# Machine-learning estimates for materials that may not exist (not first-principles results)

amorphous In50Zn27Sn14Ga9 oxide by ML-DFT (r2SCAN) (remark: a learned potential made the glass) => zero-frequency dielectric constant 15
Fd-3m Ge(110) on Pnma SrTa2O6(001), fit 4 by ML-r2SCAN+rVV10 with HSE06 band edges => valence-band offset (Ge minus SrTa2O6) 4.4 eV
Fe in contact with InGaAs2(110) by ML-DFT (r2SCAN) => interface energy 3.4 J m-2
LiI(110)/WSe2(0001) interface by ML-r2SCAN+rVV10 (remark: this method failed a lab check) => ideal work of separation (W_sep) 0.2 J m-2
Ba6Sb3P [P21/c] by ML-r2SCAN+rVV10 => incompressibility 25 GPa
MgAl2Se4(0001) on a Ga2Se3(010) substrate, fit 2 by ML-r2SCAN+rVV10 with HSE06 band edges => valence-band offset (MgAl2Se4 minus Ga2Se3) 0.3 eV
Sr2BN2F [Pnma], substitutional oxygen on the fluorine site, in the growth environment that most promotes this defect by ML-r2SCAN with HSE06 band edges (remark: further charges may be stable) => formation energy ΔEf with the Fermi level at the center of the bandgap 0.7 eV
amorphous SiO2/HfO2 gate stack with 75% Sn–25% Tm oxide dipole layer by ML-DFT (r2SCAN) (remark: a learned potential made the glass; this method failed a lab check; the HfO2 is largely crystalline) => ΔVth -0.07 V
a-Nb0.6Zr0.4O2.3 gate dielectric on GaN by ML-r2SCAN with hybrid band edges (remark: a learned potential made the glass; this method failed a lab check) => conduction band offset (barrier for electrons) 0.9 eV
LiSbAsH3O7 [P3], at 300 K by ML-DFT (r2SCAN) => lattice thermal conductivity κl in the absence of isotopic disorder 5 W/(m·K)
Ag10Cu3Li3Te4S4 [P21/c] by ML-DFT (r2SCAN) => r2SCAN electronic dielectric constant 11
HfAgYS4 [Imma] by ML-DFT (r2SCAN) => formation enthalpy -1.7 eV atom⁻¹
AuPt5V4 [P4/mmm] by ML-DFT (r2SCAN) => Drude plasma energy ħΩ_p 4.0 eV
In0.1875Al0.125Ga0.6875As/In0.1875Ga0.8125As0.8125P0.1875 on GaAs(001) by ML-HSE06 with spin–orbit coupling (remark: this method failed a lab check) => conduction-band offset (In0.1875Ga0.8125As0.8125P0.1875 minus In0.1875Al0.125Ga0.6875As) 0.0 eV
YbKO2 [P63/mmc], absolute temperature 300 K by ML-DFT (r2SCAN) => lattice thermal conductivity κl in the absence of isotopic disorder 10 W/(m·K)
FeWB metallic glass (atomic ratio Fe:W:B = 66:11:23) by ML-DFT (r2SCAN) (remark: a learned potential made the glass; the modulus is about 15% above a fully relaxed glass's) => Young's modulus 191 GPa
Ca3SrGe2 [Pmc21], substitutional chromium on the germanium site by ML-hybrid DFT (HSE06) (remark: further charges may be stable) => charge-state transition level (+/0) referenced to the VBM 0.1 eV
AlThLi9Se8 [R3], Li(i) migration, ion charge: 1, path: the easiest by ML-HSE06 on a learned potential's paths => Em 0.4 eV
Ru2Ti3Hf [Pm-3m] by ML-DFT (r2SCAN) => formation enthalpy -0.5 eV atom⁻¹
AgPd4S [C2/c], neutral missing sulfur atom, S-rich chemical potentials by ML-DFT (r2SCAN) => E_f 2.0 eV
InPt5Mn2 [P4/mmm] by ML-DFT (r2SCAN) => predicted bandgap energy 0.0 eV
PbMgO3 [Imma] by ML-DFT (r2SCAN) => incompressibility 125 GPa
AlInLuGdO6 [P-1] by ML-hybrid DFT (HSE06) => static dielectric constant ε0 20
ZrPd3 in contact with AlGaAs2(110) by ML-DFT (r2SCAN) => interface energy 1.0 J m-2